Machine-learning estimates for real and hypothetical materials (not simulated directly):

| Crystal | Space group | Case | Theory | Remark | mid-gap defect formation energy in the most favourable chemical-potential limit [eV] |
|---|---|---|---|---|---|
| ordered Mg$_{0.125}$Zn$_{0.875}$O | P3m1 | Co atom occupying a Mg lattice site (Co$_\text{Mg}$) | an ML model of the study of a defect (r²SCAN, against HSE06's band edges) | further charges may be stable | -0.07 |